Surrogate-model predictions for materials that may not exist:

With ML-r2SCAN, we obtain for Gd7BiTa8O32 [C2] a ΔE$_{f}$ of -3.40 eV atom⁻¹.
Calculations on a Si$_{1-x}$Ge$_{x}$ (x = 0.96875)/Si$_{1-x}$Sn$_{x}$ (x = 0.03125) heterostructure, (001) orientation, at the in-plane lattice constant of Ge with ML-HSE06 + spin-orbit coupling (remark: this method failed a lab check) yield a ΔE$_{v}$ (Si$_{0.03125}$Ge$_{0.96875}$ relative to Si$_{0.96875}$Sn$_{0.03125}$) of 0.46 eV.
Calculations on Mg(0001)/NaLuS$_{2}$(0001) with ML-r2SCAN+rVV10 with HSE06 band edges (remark: this method failed a lab check) yield an electron injection barrier of 2.41 eV.
With ML-r2SCAN+rVV10, we obtain for the (110) InNi$_{2}$Nd$_{2}$ surface [P4/mbm, No. 127] a surface energy σ of 1.39 J m⁻².
Calculations on the neutral point defect Vac$_\text{O}$ in CsCaN$_{3}$O$_{6}$ [R3, No. 146] (at the O-rich extreme) with ML-r2SCAN yield an energy of formation of 2.35 eV.
With ML-r2SCAN with HSE06 band edges, we obtain for the point defect Mg$_\text{Cu}$ in CuBaSeF [P4/nmm, No. 129] (remark: further charges may be stable) a (0/1-) charge transition level above the VBM of 2.35 eV.
Calculations on the (11-20) surface of Cs2PtC2 [P-3m1] (from the bulk band edges) with ML-HSE06 yield an E$_{vac}$ − E$_{VBM}$ of 2.88 eV.
Calculations on the neutral point defect Vac$_\text{S}$ in Al$_{2}$Ag$_{2}$O$_{3}$S [C2, No. 5] (at the S-rich extreme) with ML-r2SCAN yield an energy of formation of 3.03 eV.
Calculations on Os(0001) on MgWO4(010) (wolframite structure) with ML-r2SCAN+rVV10 with HSE06 band edges yield an electron injection barrier of 0.76 eV.
Calculations on KFeMo2O8 [P-3m1] with ML-r2SCAN+U (remark: without LO-TO splitting) yield a highest phonon wavenumber at q = 0 (without LO–TO splitting) of 1005 cm-1.
With ML-r2SCAN, we obtain for NASICON-type LZP [R-3c, No. 167] a B$_{0}$ of 106 GPa.
Calculations on MnSr$_{3}$Si$_{2}$O$_{8}$ [P-3m1, No. 164] with ML-r2SCAN+U yield a B$_{0}$ of 110 GPa.
Calculations on the (11-1) surface of Cu3SnO4 [P2/m] with ML-r2SCAN+U yield an E$_{vac}$ − E$_{VBM}$ of 5.33 eV.
Calculations on Pd$_{2}$Pr$_{2}$Ge$_{3}$ [Cmcm, No. 63] with ML-r2SCAN yield a room-temperature resistivity of 73 μΩ-cm.
With ML-r2SCAN, we obtain for ZnSnSiO5 [Pnna] a B$_{0}$ of 130 GPa.
Calculations on Ti$_{3}$Li$_{2}$NaH$_{3}$Cl$_{18}$ [P1, No. 1] with ML-r2SCAN yield a ΔE$_{f}$ of -1.62 eV atom⁻¹.
Calculations on Pd$_{16}$H$_{12}$F$_{3}$NO$_{3}$ [P-1, No. 2] with ML-HSE06 yield an estimated bandgap of 0.00 eV.
With ML-r2SCAN, we obtain for the (112) CdHf surface [P4/nmm, No. 129] a WF of 3.83 eV.
With ML-HSE06 + spin-orbit coupling, we obtain for an In$_{0.625}$Al$_{0.375}$As$_{0.9375}$Sb$_{0.0625}$/In$_{0.0625}$Al$_{0.9375}$P$_{0.625}$Sb$_{0.375}$ heterostructure, (001) orientation, at the in-plane lattice constant of GaAs (remark: this method failed a lab check) a ΔE$_{c}$ (In$_{0.0625}$Al$_{0.9375}$P$_{0.625}$Sb$_{0.375}$ relative to In$_{0.625}$Al$_{0.375}$As$_{0.9375}$Sb$_{0.0625}$) of 0.11 eV.
Calculations on Ga$_{2}$TeF$_{4}$ [I2$_{1}$2$_{1}$2$_{1}$, No. 24] with ML-r2SCAN yield a direction-averaged phonon thermal conductivity of the isotopically pure crystal at 300 K from the Boltzmann transport equation with r2SCAN of 2.09 W/m-K.
With ML-r2SCAN with HSE06 band edges, we obtain for Si(110) contacted by CuS$_{2}$, with Zr segregation (remark: this method failed a lab check) an electron injection barrier of 0.24 eV.
With ML-r2SCAN, we obtain for non-crystalline Fe$_{0.74}$Zr$_{0.17}$La$_{0.09}$ (remark: a learned potential made the glass) a ΔE$_{f}$ of 0.10 eV atom⁻¹.
With ML-r2SCAN with HSE06's shift, we obtain for amorphous Ta80Al15Ag5 oxide (remark: a learned potential made the glass; this method failed a lab check) an estimated Tauc band gap of 4.63 eV.
Calculations on Be6Zn7Se9S4 [C2] (at 300 K) with ML-r2SCAN yield an isotopically pure κ$_{ph}$ of 13.8 W/m-K.